At the ML-r²SCAN level, LaAu$_{2}$GeSi (I4mm) shows an unscreened plasma frequency of 4.93 eV.

At the ML-r²SCAN level, CoRhInAl (F$\bar{4}$3m) shows an unscreened plasma frequency of 4.22 eV.

According to ML-r²SCAN, ScRhIrZn (F$\bar{4}$3m) has an unscreened plasma frequency of 5.80 eV.

According to ML-r²SCAN, Zr$_{3}$Fe$_{5}$Al (P6$_{3}$/mcm) has an unscreened plasma frequency of 2.35 eV.

At the ML-r²SCAN level, Sc6GaSb2 (P-62m) shows an unscreened plasma frequency of 1.86 eV.

At the ML-r²SCAN level, Ba4Sr3Ca8Zn2Ga (Cmc21) shows an unscreened plasma frequency of 1.35 eV.

According to ML-r²SCAN, AgSc$_{3}$Al (Pmma) has an unscreened plasma frequency of 2.28 eV.

According to ML-r²SCAN, Zr$_{3}$Ru$_{4}$Al (R$\bar{3}$m) has an unscreened plasma frequency of 4.07 eV.